Task: estimate the ML-r²SCAN result for calcium silicon nitride (CaSiN2) (space group Pna21).
Answer: bulk modulus K 147 GPa